Estimates from a network trained on simulations:

PbCu(SO4)2 [C2/m] was studied in ML-r2SCAN+U, where its hole mass equals 6.2 m_e.

Within ML-r2SCAN+rVV10 with HSE06 band edges, KH(100) (Fm-3m) on ScAlN<sub>2</sub>(100) (Pmc2<sub>1</sub>) [wurtzite (11-20)] is found to have a valence offset (film less substrate) of -1.48 eV.

BaSe(100) (Fm-3m) on As<sub>2</sub>Te<sub>3</sub>(201) (C2/m) was studied in ML-r2SCAN+rVV10 with HSE06 band edges, where its valence offset (film less substrate) equals -0.15 eV.

melt-quenched amorphous Hf–Ta–Si–O (23 at.% Hf, 5.5 at.% Ta, 3.9 at.% Si and 67.6 at.% O) was studied in ML-r2SCAN+rVV10 (remark: a learned potential made the glass), where its density equals 8.31 g/cm³.

Within ML-r2SCAN with HSE06 band edges, Pm replacing Rb in RbBa<sub>3</sub>BiO<sub>6</sub> [R-3c] (in the growth environment that most promotes this defect) (remark: further charges may be stable) is found to have a formation energy with Fermi level in mid gap of 0.96 eV.

An isolated Rh solute atom in Ru [Pm-3n] was studied in ML-r2SCAN, where its heat of solution from its element equals -0.06 eV.

Mg<sub>3</sub>TaO<sub>5</sub> [P1] was studied in ML-r2SCAN (remark: without LO-TO splitting), where its highest zone-center phonon frequency equals 751 cm-1.

Rb<sub>3</sub>Ce<sub>3</sub>MgSe<sub>8</sub> [R-3m] was studied in ML-r2SCAN+rVV10, where its predicted band gap equals 0.00 eV.

Within ML-r2SCAN, HfPdSi [Pnma] is found to have a shear modulus of 104 GPa.

Interstitial B in B2PN [I-42d] was studied in ML-HSE06 (remark: further charges may be stable), where its transition level above valence band (+1/0) equals 1.86 eV.

The (102) surface of BaCrHfO6 [P21] was studied in ML-r2SCAN, where its ionization energy equals 6.57 eV.

Gd<sub>2</sub>SiS<sub>4</sub>Te [Pbcm] was studied in ML-r2SCAN (remark: without LO-TO splitting), where its highest zone-center phonon frequency equals 542 cm-1.

melt-quenched amorphous GeAsSe (atomic ratio Ge:As:Se = 7:16:77) was studied in ML-r2SCAN+D3 (remark: a learned potential made the glass), where its formation energy equals -0.02 eV/atom.

Within ML-HSE06, ordered MgGeAs<sub>1.5</sub>P<sub>0.5</sub> [C2] is found to have a formation energy of -0.34 eV/atom.

a ScRe<sub>2</sub>/Si(110) Schottky junction was studied in ML-r2SCAN, where its interface energy equals 0.17 J/m².

Hf<sub>2</sub>MnNi<sub>3</sub> [P6<sub>3</sub>/mmc] was studied in ML-r2SCAN, where its formation energy equals -0.39 eV/atom.